Estimates for ideal, clean interfaces

[ML-estimated r2SCAN+rVV10] orthorhombic ditungsten carbide (101)/orthorhombic Pd3S (110) interface: work of separation per unit area = 4.28 J/m^2